Estimated by a model fitted to DFT

Within ML-r2SCAN, Mn in interstitial configuration [0] in ZrO2 (monoclinic) is found to have a kinetic barrier to long-range diffusion of 2.56 eV.

Within ML-r2SCAN, substitutional F on the Te sublattice diffusing with a Te vacancy carrying total charge +1 in zinc-blende ZnTe is found to have a migration barrier of 1.93 eV.

Nb in interstitial configuration carrying total charge +3 in β-Ga2O3 was studied in ML-predicted HSE06, where its hopping barrier for long-range diffusion equals 1.23 eV.

Se on interstitial sites in the -2 charge state in monoclinic HfO2 was studied in ML-predicted r2SCAN, where its migration barrier equals 2.05 eV.

Within estimated HSE06, the 1NN complex of Ga on the Si sublattice with In on the C sublattice in 4H-SiC (remark: shallow levels aren't counted) is found to have a 0/-1 ionization level above the VBM of 1.7 eV.

Within surrogate HSE06, the Hf-on-Ga substitution and a single B atom replacing Ga on neighbouring sites in wurtzite GaN (P63mc) is found to have a binding energy with pair and constituents neutral of 0.16 eV.

Within estimated r2SCAN, Mo(i)(+4) in zinc-blende CdTe is found to have a kinetic barrier to long-range diffusion of 1.34 eV.

Within ML-HSE06, the Ga_Ge-P_Ge pair in alpha-quartz GeO2 (P3121) is found to have an energy released by the reaction Ga_Ge(-1) + P_Ge(+1) → Ga_Ge–P_Ge(0) of 1.04 eV.